Neural-network predictions for real and hypothetical materials (not first-principles results)

When the (110) surface of Zr-Rh-Hg compound ZrRhHg (Cmcm, orthorhombic) is calculated with ML-DFT-LDA, the workfunction is 4.44 eV.